Estimates, from a fitted model

Columns: ML-estimated total thermal conductivity [W/(cm K)]; ML-estimated enthalpy of formation [eV per atom]; ML-estimated volume per atom [Å³]; ML-estimated bulk modulus [gigapascals]; ML-estimated isotropic shear modulus [gigapascals]
Cd1 Cs6 S4, 0.0057 -1.25 37.8 17.9 7.4
La3GaCuS7, 0.0113 -1.86 22.6 64 30.8
B4 Ge2 Lu2 O19 Se2, 0.0409 -2.24 11.66 103 52
Ag1 K1 S1, 0.0107 -0.79 24.4 32.6 16.1
I2 Pt1, 0.0254 -0.16 32.3 21.7 10.3
Sr₂.₄Ba₀.₆GaSb₃, 0.0085 -0.99 33.9 35.6 21.1
Pd1 Se7 Ta2, 0.0439 -0.66 22.0 42.5 20.7
Ag1 Gd1 O8 W2, 0.0189 -2.37 13.15 115 38.5
Ca8BaMgGe2Sn3, 0.0082 -0.70 30.5 38.4 24.9
Ba3 Li4 P4, 0.0230 -1.05 22.9 41.6 32.8
Cs1 Li5 S3, 0.0251 -1.48 19.62 30.2 22.2
Cu₀.₉Sb₀.₁, 0.60 -0.02 12.89 123 43.2
Al5 Ho3 Se12 (Ia3̄d, no. 230), 0.0175 -1.48 23.9 61 30.2
Br1 Co1 O3, 0.0270 -0.57 13.77 48.6 26.2
La2 Na1 O6 Sb1, 0.0237 -2.89 13.82 101 54
Fe1 Mg1 O2, 0.080 -2.29 9.91 153 78